Task: estimate the ML-r²SCAN+rVV10 result for CdAl2H8 in C2/m.
Answer: hole mass 1.1 m_e

Q: What does ML-r²SCAN+rVV10 give for Ra3SeS2 in P312?
A: The hole mass is 1.4 m_e.

Q: What does ML-r²SCAN+rVV10 give for LaSeCl in Pnma?
A: The hole mass is 0.9 m_e.

Task: estimate the ML-r²SCAN+U, averaged at 300 K result for Sr2CoRuO6 in P2_1/c.
Answer: mean hole mass 2.7 mₑ

Q: What does ML-r²SCAN+rVV10 give for B12H12N2O4S2 in C2/c?
A: The hole mass is 5 m_e.

Q: What does an ML model of a calculation of effective masses (r²SCAN on HSE06's structure, without spin-orbit coupling) give for ZnBeSi2N4 in Pmn2_1?
A: The mean hole mass is 1.4 mₑ.

Q: What does ML-r²SCAN+rVV10 give for Rb2BaMg2S4 in C2/m?
A: The hole mass is 1.8 m_e.

Task: estimate the ML-r²SCAN+U+rVV10 result for Pu2ThCo3Br12Cl6 in P21/c.
Answer: hole mass 9 m_e

Task: estimate the ML-r²SCAN result for K3Ga(HPS4)(PS4)(SH) in C2/m.
Answer: hole mass 2.9 m_e

Task: estimate the ML-HSE06 with spin-orbit coupling where it matters, averaged at 300 K result for Zn4In2P3I5 in Pmm2 (carriers: both).
Answer: mean hole mass in HSE06 0.4 mₑ

Task: estimate the ML-r²SCAN+rVV10 result for Ge5H6S4 in C2/c.
Answer: hole mass 2.1 m_e

Q: What does ML-r²SCAN+U give for Cs2GaNiOF5 in I4mm?
A: The hole mass is 5 m_e.

Q: What does ML-r²SCAN+U give for Li3MgV3PdF18 in R32?
A: The hole mass is 30 m_e.

Task: estimate the ML-r²SCAN result for CsSrAgHfS4 in I-4.
Answer: hole mass 1.6 m_e

Q: What does ML-r²SCAN give for K4FeSn2Sb3O12 in I4/m?
A: The hole mass is 1.6 m_e.

Task: estimate the ML-r²SCAN+rVV10 result for Gd2SeTeBr2 in Cm.
Answer: hole mass 0.8 m_e

Q: What does ML-r²SCAN+rVV10 give for RbTlAg2Br6 in R3?
A: The hole mass is 1.3 m_e.

Task: estimate the ML-r²SCAN+rVV10 result for Li2CdSiTeSe3 in P-1.
Answer: hole mass 1.0 m_e

Task: estimate the ML-r²SCAN+rVV10, without spin-orbit coupling, averaged at 300 K, over all directions result for Ta2Zn4SO8 in Cmc2_1.
Answer: mean hole mass 2.7 mₑ

Q: What does ML-r²SCAN give for Na2CrSn2AsS7 in C2/m?
A: The hole mass is 1.9 m_e.

Q: What does ML-r²SCAN give for BaCa2WO6 in P2_1/c?
A: The hole mass is 6 m_e.

Task: estimate the ML-HSE06 with spin-orbit coupling where it matters, averaged at 300 K, over all directions result for Ba3Li12Sb2As4 in C2 (carriers: holes).
Answer: mean hole mass in HSE06 0.5 mₑ

Task: estimate the ML-r²SCAN result for Nb2FePtSn2 in I-42d.
Answer: hole mass 1.7 m_e

Task: estimate the ML-r²SCAN result for Sc8USb2O20 in Fddd.
Answer: hole mass 2.9 m_e